Surrogate-model predictions

monoclinic HfO2 (P21/c), Ca on Hf's site next to P on O's site | surrogate HSE (remark: shallow levels aren't counted) | charge-state transition level (+1/-1) under the CBM 2.73 eV
alpha-Al2O3 (R-3c), Fe on Al's site next to Zr on Al's site | estimated HSE (remark: shallow levels aren't counted) | charge-state transition level (-1/-2) under the CBM 0.87 eV
diamond cubic Si (Fd-3m), interstitial Cr next to interstitial F | ML-HSE (remark: shallow levels aren't counted) | charge-state transition level (+2/0) under the CBM 0.9 eV
orthorhombic Si2N2O (Cmc21), pair made of a C interstitial and a Na substitutional on Si (C_i–Na_Si) | surrogate HSE (remark: shallow levels aren't counted) | charge-state transition level (+1/0) under the CBM 5.05 eV